tetragonal Mn2Pd9Al [P4/mmm, #123] was studied in ML-r2SCAN meta-GGA, where its elastic constant (C66) equals 84.4 GPa.

Within ML-r2SCAN meta-GGA, Dy2Nb2SiAg2O4 [P1] is found to have an elastic constant (C66) of 63.5 GPa.

Within ML-r2SCAN+rVV10, tetragonal Na3LiSc8O12 [I4mm, #107] is found to have an elastic constant (C66) of 95.9 GPa.

orthorhombic SrLa4Th3Si2 [Cmce, #64] was studied in ML-r2SCAN meta-GGA, where its elastic constant (C66) equals 22.1 GPa.

monoclinic Mg2CoSi2 [C2/m, #12] was studied in ML-r2SCAN meta-GGA, where its elastic constant (C66) equals 55.1 GPa.

orthorhombic HfGe [Pnma, #62] was studied in ML-r2SCAN meta-GGA, where its elastic constant (C66) equals 90.1 GPa.

orthorhombic La2CoB6 [Pbam, #55] was studied in ML-r2SCAN meta-GGA, where its elastic constant (C66) equals 146.3 GPa.

monoclinic Zn2CuTe6Rh [C2, #5] was studied in ML-r2SCAN meta-GGA, where its elastic constant (C66) equals 20.6 GPa.

Within ML-r2SCAN meta-GGA, tetragonal BaSc2RhSn [P4/mmm, #123] is found to have an elastic constant (C66) of 31.5 GPa.

Within ML-r2SCAN meta-GGA, Mg2Cu2Zn [Immm] is found to have an elastic constant (C66) of 50.3 GPa.

orthorhombic Sr2Zr9Sn2GeSb8 [Cmm2, #35] was studied in ML-r2SCAN meta-GGA, where its elastic constant (C66) equals 53.7 GPa.

Ba2Au4Co3Ge [P-4m2] was studied in ML-r2SCAN meta-GGA, where its elastic constant (C66) equals 19.0 GPa.

Within ML-r2SCAN+rVV10, CaGa2Te2S2 [Cccm] is found to have an elastic constant (C66) of 19.0 GPa.

IrPt2Al3 [P4mm] was studied in ML-r2SCAN meta-GGA, where its elastic constant (C66) equals 101.6 GPa.

Bi4NiTe3 [Cmmm] was studied in ML-r2SCAN+rVV10, where its elastic constant (C66) equals 15.3 GPa.

monoclinic HfCo2Pt2 [C2/m, #12] was studied in ML-r2SCAN meta-GGA, where its elastic constant (C66) equals 109.6 GPa.

MgZrRu [Cmcm] was studied in ML-r2SCAN meta-GGA, where its elastic constant (C66) equals 52.3 GPa.

Within ML-r2SCAN+U, monoclinic ZnCr2O6 [C2/m, #12] is found to have an elastic constant (C66) of 28.8 GPa.

Within ML-r2SCAN+rVV10, monoclinic La5S6 [C2/m, #12] is found to have an elastic constant (C66) of 33.4 GPa.

Within ML-r2SCAN meta-GGA, tetragonal V3CoNi2 [P4/mmm, #123] is found to have an elastic constant (C66) of 40.0 GPa.

tetragonal Sr2HfBiN [P4/mmm, #123] was studied in ML-r2SCAN+rVV10, where its elastic constant (C66) equals 33.5 GPa.

Within ML-r2SCAN meta-GGA, ScGa2 [Fddd] is found to have an elastic constant (C66) of 63.4 GPa.

tetragonal YScMg6 [P4/mmm, #123] was studied in ML-r2SCAN meta-GGA, where its elastic constant (C66) equals 33.3 GPa.

monoclinic MnZn2Ga2P4 [Cm, #8] was studied in ML-r2SCAN+rVV10, where its elastic constant (C66) equals 36.2 GPa.

Within ML-r2SCAN meta-GGA, tetragonal In2CoNi [I41/a, #88] is found to have an elastic constant (C66) of 55.8 GPa.

Within ML-r2SCAN+rVV10, triclinic C6H3RbN2O6 [P-1, #2] is found to have an elastic constant (C66) of 7.3 GPa.

monoclinic Sn2B2O7 [C2/c, #15] was studied in ML-r2SCAN+U, where its elastic constant (C66) equals 80.0 GPa.

Within ML-r2SCAN meta-GGA, tetragonal BaAs2FeS5 [I4/mcm, #140] is found to have an elastic constant (C66) of 17.9 GPa.

monoclinic Re7Br16 [P21/c, #14] was studied in ML-r2SCAN+U, where its elastic constant (C66) equals 9.0 GPa.

monoclinic Pd6Pt3Sn [P21/m, #11] was studied in ML-r2SCAN meta-GGA, where its elastic constant (C66) equals 67.5 GPa.

Within ML-r2SCAN meta-GGA, tetragonal Hf3ScMn2 [P4mm, #99] is found to have an elastic constant (C66) of 46.2 GPa.

Within ML-r2SCAN+U+rVV10, monoclinic TlCrF6 [C2/m, #12] is found to have an elastic constant (C66) of 10.7 GPa.